Rough figures, taken from calculations and perturbed at random

{"formula": "α-quartz silicon dioxide", "sg": "P3221, no. 154", "case": "migration of the Mg interstitial, 2+ charge state", "xc": "approximate r²SCAN", "migration energy along [0 0 1] [eV]": 0.25}
{"formula": "Al2O3", "sg": "R-3c", "case": "F migration by the vacancy mechanism, corundum, on O's site, paired with a vacancy of O, charge +3", "xc": "approximate r²SCAN", "remark": "The guest and the vacancy have formal charges of one sign, so they may repel, and be kept together only by the definition", "3D migration barrier [eV]": 1.93}
{"formula": "bulk 2H-tungsten diselenide", "sg": "P63/mmc, no. 194", "case": "migration of the Sn interstitial, 2+ charge state", "xc": "approximate HSE06", "remark": "r2SCAN's barrier changed by -0.26 eV from the smaller supercell to the larger, so it may not be converged in the cell's size", "migration energy barrier E_m parallel to the (0 0 1) plane [eV]": 1.34}
{"formula": "zinc-blende boron arsenide", "sg": "F-43m, no. 216", "case": "migration of the C interstitial, 2- charge state", "xc": "approximate r²SCAN", "migration barrier at least along [0 0 1] [eV]": 1.36}
{"formula": "diamond-cubic carbon", "sg": "Fd-3m, no. 227", "case": "diffusion of the Te_C-V_C complex, neutral charge state", "xc": "approximate r²SCAN", "remark": "r2SCAN's barrier changed by -0.51 eV from the smaller supercell to the larger, so it may not be converged in the cell's size", "3D migration barrier [eV]": 10.87}
{"formula": "zinc-blende gallium(III) arsenide", "sg": "F-43m, no. 216", "case": "migration of the Ca interstitial, 2+ charge state", "xc": "approximate r²SCAN", "3D migration barrier [eV]": 1.19}
{"formula": "NiSi2", "sg": "Fm-3m", "case": "Ga migration by the vacancy mechanism, fluorite-type, on Ni's site, paired with a vacancy of Ni", "xc": "approximate r²SCAN", "remark": "In r2SCAN the search met a form with two or more host atoms on other elements' sites, 3.3 eV under the path's top; The r2SCAN search in 96 sites also met a path whose top is at only about 3.0 eV", "3D migration barrier [eV]": 3.63}
{"formula": "ZnTe", "sg": "F-43m", "case": "H migration by the interstitial mechanism, zinc-blende, charge +1", "xc": "approximate r²SCAN", "3D migration barrier [eV]": 0.1}
{"formula": "Co", "sg": "P63/mmc", "case": "W migration by the vacancy mechanism, hcp, on Co's site, paired with a vacancy of Co", "xc": "approximate r²SCAN", "3D migration barrier [eV]": 1.33}
{"formula": "YOF", "sg": "R-3m", "case": "Mo migration by the interstitial mechanism, rhombohedral, charge +2", "xc": "approximate r²SCAN", "remark": "In r2SCAN the search met a form with two or more host atoms on other elements' sites, 3.9 eV under the path's top; The program warned of excitonic_instability at the lowest form or on the highest hop, so an electronic state may not be the lowest", "migration energy barrier E_m parallel to the (0 0 1) plane [eV]": 5}
{"formula": "MoS2", "sg": "P63/mmc", "case": "Sn migration by the interstitial mechanism, bulk 2H, charge 0, unpaired electrons: 2", "xc": "approximate r²SCAN", "remark": "r2SCAN's barrier changed by -0.24 eV from the smaller supercell to the larger, so it may not be converged in the cell's size; In r2SCAN, at the lowest form, 2.0 electrons are in levels that lie above the host's conduction edge or under 0.15 eV below it, so they may be the host's, and the defect may not hold this charge there; In r2SCAN, at the highest saddle, 1.0 electrons are in levels that lie above the host's conduction edge or under 0.15 eV below it, so they may be the host's, and the defect may not hold this charge there; If the spin changes on the way, to 0 unpaired electrons, the barrier in r2SCAN could be as low as 0.82 eV", "migration energy barrier E_m parallel to the (0 0 1) plane [eV]": 0.19}
{"formula": "monoclinic hafnia", "sg": "P21/c, no. 14", "case": "migration of the Mg interstitial, 2+ charge state", "xc": "approximate r²SCAN", "migration energy barrier E_m parallel to the (-1 0 2) plane [eV]": 2.86}